Task: estimate the ML-r²SCAN result for Ag3Mo on amorphous ZrO2 with 2 O/nm² between them (remark: a learned potential made the glass).
Answer: unrelaxed work of separation 1.8 J/m²

Q: What does ML-r²SCAN give for the crystalline V3MoC4/Al2O3 interface, interfacial oxygen 2 nm⁻² (remark: a learned potential made the glass)?
A: The unrelaxed work of separation is 1.9 J/m².

Q: What does ML-r²SCAN give for crystalline MoTaN2 on amorphous HfO2 with 7 O/nm² between them (remark: a learned potential made the glass)?
A: The unrelaxed work of separation is 4.2 J/m².

Task: estimate the ML-r²SCAN result for Ru3Si on amorphous ZrO2 (remark: a learned potential made the glass).
Answer: unrelaxed work of separation 1.9 J/m²